Machine-learning estimates, not calculations

| Formula | Functional | Remark | Work of separation [J/m²] |
|---|---|---|---|
| Zr(0001) on Sr-ended SrZrO3(101) (orthorhombic perovskite structure) | estimated r2SCAN+rVV10 | this method failed a lab check: a work of adhesion's change between two substrates | 1.5 |
| copper indium sulfide (110) [I-42d]/potassium lutetium sulfide (10-14) [R-3m] | estimated r2SCAN+rVV10 | - | 0.6 |
| magnesium (10-10) [P6_3/mmc]/silicon carbide (111)B [F-43m] | estimated r2SCAN+rVV10 | this method failed a lab check: work of separation | 2.9 |
| ZrRu (110) [Pm-3m]/tantalum disilicide (0001) [P6_422] | estimated r2SCAN+rVV10 | - | 4.3 |
| Fm-3m SrTe(100) on I-42d CuAlSe2(110) | estimated r2SCAN+rVV10 | - | 0.4 |
| calcium molybdate (001) [I4_1/a]/bismuth metasilicate (100) [Cmc2_1] | estimated r2SCAN+rVV10 | - | 1.2 |
| hafnium ditelluride (0001) [P-3m1]/SrHg (110) [Pm-3m] | estimated r2SCAN+rVV10 | - | 1 |
| trivanadium silicide (100) [Pm-3n]/niobium nitride (100) [Fm-3m] | estimated r2SCAN+rVV10 | - | 3 |
| tin (110) [I4_1/amd]/titanium diantimonide (101) [I4/mcm] | estimated r2SCAN+rVV10 | - | 1.3 |
| beryllium (0001) coating on tantalum nitride (110) (rock salt type) | estimated r2SCAN+rVV10 | this method has passed no lab check, and failed one on pairs that react | 3.2 |
| SrPd2 (110) [Fd-3m]/gallium arsenide (110) [F-43m] | estimated r2SCAN+rVV10 | this method failed a lab check: work of separation | 1.7 |
| calcium cyanamide (01-12) [R-3m]/boron arsenate (100) [I-4] | estimated r2SCAN+rVV10 | - | 0.5 |
| technetium (0001) [P6_3/mmc]/rhodium silicide (110) [P2_13] | estimated r2SCAN+rVV10 | - | 4 |
| Fm-3m Rh(110) on Fm-3m Pt(111) | estimated r2SCAN+rVV10 | - | 4.2 |
| P-6m2 TaN(10-11) on I4/mcm Ir3Si(101) | estimated r2SCAN+rVV10 | - | 5.2 |
| calcium (100) [Fm-3m]/lead selenide (100) [Fm-3m] | estimated r2SCAN+rVV10 | this method failed a lab check: work of separation | 1.4 |